# Machine-learning estimates for known or invented materials (not simulated directly)

With ML-r2SCAN+rVV10 with HSE06 band edges, we obtain for tetragonal SnO(001) on top of orthorhombic BaAu2P4(011) a valence offset (film less substrate) of 0.13 eV.
With ML-r2SCAN+rVV10 with HSE06 band edges, we obtain for rhombohedral PrAlO3(10-14) on top of tetragonal CuGaSe2(101) (remark: 4f levels left out) a valence offset (film less substrate) of -3.03 eV.
With ML-r2SCAN+rVV10 with HSE06 band edges, we obtain for monoclinic HfO2(111) on top of cubic InAs(110) a valence offset (film less substrate) of -3.00 eV.
With ML-r2SCAN+rVV10 with HSE06 band edges, we obtain for orthorhombic CaZrO3(001) on top of cubic Si(100) a valence offset (film less substrate) of -4.00 eV.
Calculations on R-3m NaHF2(01-12) on Immm Na2PtO2(011) with ML-r2SCAN+rVV10 with HSE06 band edges yield a valence offset (film less substrate) of -6.14 eV.
With ML-r2SCAN+rVV10 with HSE06 band edges, we obtain for P-62m SrAs(10-10) on Fm-3m CaF2(111) a valence offset (film less substrate) of 6.49 eV.
Calculations on P63/mmc MoS2(0001) on P3121 BeF2(01-11), fit 2 with ML-r2SCAN+rVV10 with HSE06 band edges yield a valence offset (film less substrate) of 6.44 eV.
Calculations on rhombohedral RbErS2(0001) on top of tetragonal CuInS2(101) with ML-r2SCAN+rVV10 with HSE06 band edges (remark: 4f levels left out) yield a valence offset (film less substrate) of 0.91 eV.
With ML-r2SCAN+rVV10 with HSE06 band edges, we obtain for P63mc AlN(0001)A on F-43m GaAs(111)B a valence offset (film less substrate) of -2.33 eV.
Calculations on Cmcm YBO3(100) on C2221 BaNb2O6(010), fit 2 with ML-r2SCAN+rVV10 with HSE06 band edges yield a valence offset (film less substrate) of 0.28 eV.
With ML-r2SCAN+rVV10 with HSE06 band edges, we obtain for eulytite-type Bi4Ge3O12(100) on top of hexagonal CdSe(10-10), fit 2 a valence offset (film less substrate) of -1.58 eV.
With ML-r2SCAN+rVV10 with HSE06 band edges, we obtain for trirutile MgSb2O6(001) on top of tetragonal CuGaSe2(101) a valence offset (film less substrate) of -2.24 eV.
Calculations on P42/ncm AuBr(001) on F-43m TiNiSn(100) with ML-r2SCAN+rVV10 with HSE06 band edges yield a valence offset (film less substrate) of -0.58 eV.
With ML-r2SCAN+rVV10 with HSE06 band edges, we obtain for rhombohedral KPrO2(0001) on top of cubic CdTe(110) (remark: 4f levels left out) a valence offset (film less substrate) of 0.95 eV.
With ML-r2SCAN+rVV10 with HSE06 band edges, we obtain for hexagonal Si3N4(10-10) on top of rhombohedral LiTaO3(11-20) a valence offset (film less substrate) of 2.23 eV.
Calculations on tetragonal SrO2(001) on top of cubic PbS(100) with ML-r2SCAN+rVV10 with HSE06 band edges yield a valence offset (film less substrate) of -1.80 eV.
Calculations on rock-salt KF(100) on top of cubic C(110) with ML-r2SCAN+rVV10 with HSE06 band edges yield a valence offset (film less substrate) of -1.15 eV.
With ML-r2SCAN+rVV10 with HSE06 band edges, we obtain for hexagonal CuScO2(10-10) on top of tetragonal K2PdCl4(001) a valence offset (film less substrate) of 0.29 eV.
Calculations on chalcopyrite MgGeAs2(110) on top of cubic PbTe(100), fit 2 with ML-r2SCAN+rVV10 with HSE06 band edges yield a valence offset (film less substrate) of -0.07 eV.
With ML-r2SCAN+rVV10 with HSE06 band edges, we obtain for I-42d ZnSnSb2(110) on Ia-3 La2O3(110) a valence offset (film less substrate) of 2.66 eV.
With ML-r2SCAN+rVV10 with HSE06 band edges, we obtain for cubic SrCl2(110) on top of cubic Ca3SnO(110) a valence offset (film less substrate) of -6.00 eV.
Calculations on half-Heusler NbFeSb(110) on top of orthorhombic Ag2SO4(011) with ML-r2SCAN+rVV10 with HSE06 band edges yield a valence offset (film less substrate) of 2.09 eV.
Calculations on orthorhombic BaAu2P4(011) on top of tetragonal CuAlS2(110) with ML-r2SCAN+rVV10 with HSE06 band edges yield a valence offset (film less substrate) of 0.90 eV.
With ML-r2SCAN+rVV10 with HSE06 band edges, we obtain for P-4m2 HgCdTe2(100) [zincblende (110)] on I4/mcm Ba3SiO5(112) a valence offset (film less substrate) of 0.27 eV.